AlV2S4 (aluminum vanadium sulfide) (space group Fd-3m) was studied in ML-HSE06, where its predicted bandgap equals 0.39 eV.

Within ML-r²SCAN, Mg2CaAl2P4 (magnesium calcium aluminum phosphide) (space group C2/m) (temp. 300 K) is found to have a lattice contribution to thermal conductivity in the isotopically pure limit of 4.1 W m-1 K-1.

Within an ML model of a dielectric-dependent hybrid + SOC, the PbZrO3/LaScO3 heterojunction grown on GdScO3(001) (remark: this method failed a lab check) is found to have a conduction band offset (LaScO3 relative to PbZrO3) of 2.11 eV.

Fr2Cs3Ta5F30 (francium cesium tantalum fluoride) (space group P4/n) was studied in ML-r2SCAN+rVV10, where its predicted bandgap equals 6.45 eV.

a SrCeN2(10-14) (R-3m)/WSe2(0001) (P6_3/mmc) stack, coincidence cell 2 was studied in ML-r2SCAN+rVV10 with HSE06 band edges, where its valence band offset (SrCeN2 relative to WSe2) equals 0.50 eV.

Within ML-HSE06, Bi3Ga3ZnTiCs2O13 (space group I-4) is found to have a predicted bandgap of 4.60 eV.

The (11-20) surface of MoSiGe (space group P3212) was studied in ML-r²SCAN, where its surface energy σ equals 1.91 J/m².

Within ML-r2SCAN+rVV10, Ce(111) on HfO2(101) (tetragonal zirconia structure) (remark: this method failed a lab check) is found to have an ideal work of separation (W_sep) of 1.79 J/m².

Within ML-r2SCAN+rVV10, CdS2O6F2 (space group Pnma) is found to have an E_f of -1.67 eV atom⁻¹.

Within ML-r²SCAN, SnBaO2F2 (space group R-3) is found to have a static dielectric constant κ of 11.1.

RhO2 on Si(001) was studied in ML-r2SCAN with HSE06 band edges (remark: this method failed a lab check), where its n-SBH equals 0.61 eV.

Within ML-r2SCAN+rVV10, Ba3Al3N5 (space group P-1) is found to have an incompressibility of 96 GPa.

Within ML-r2SCAN+rVV10, non-crystalline Ti0.88Hf0.12O2 (remark: a learned potential made the glass) is found to have a mass density (ρ) of 4.68 g cm⁻³.

Within ML-r²SCAN, Ag2LiTaSe4 (silver lithium tantalum selenide) (space group Pmn2_1) (temp. 300 K) is found to have a lattice contribution to thermal conductivity in the isotopically pure limit of 0.48 W m-1 K-1.

Nd3Ru4Ge13 (neodymium ruthenium germanide) (space group Pm-3n) was studied in ML-r²SCAN, where its E_f equals -0.44 eV atom⁻¹.

Within ML-r²SCAN, Ba and Au on each other's sites in Ba-Au-Sn compound Ba2Au3Sn6 (space group P-62m) (charge: 0) is found to have a site-exchange energy for two neighboring atoms of 2.75 eV.

Au4TiTe4 (space group P-43m) was studied in ML-DD-r2SCANH with spin-orbit coupling, where its predicted bandgap equals 1.19 eV.

Within ML-r2SCAN+rVV10 with HSE06 band edges, rock salt-type CaO(110) covered by Ir(001) is found to have an n-SBH of 2.49 eV.

AgGaCr4Se8 (space group F-43m) (at 300 K) was studied in ML-r²SCAN, where its lattice contribution to thermal conductivity in the isotopically pure limit equals 6.1 W m-1 K-1.

Bi7Sc16Sb8P (space group P-4m2) was studied in ML-r2SCAN+rVV10, where its plasma energy ħω_p equals 2.39 eV.

Within ML-HSE06, amorphous As66Y34 oxynitride with 38% N (remark: a learned potential made the glass) is found to have a predicted bandgap energy with band tails included of 3.53 eV.

Ge5Bi2Pd5Rh10 (space group P3m1) was studied in ML-r2SCAN+rVV10, where its predicted bandgap equals 0.00 eV.

Within ML-r2SCAN+D3, non-crystalline Si0.12Te0.06S0.82 (remark: a learned potential made the glass) is found to have a ΔE_f of -0.18 eV atom⁻¹.

Within ML-r²SCAN, YPt2 on top of β-Ga2O3(-201) is found to have an interfacial energy per unit area (γ_int) of -1.43 J/m².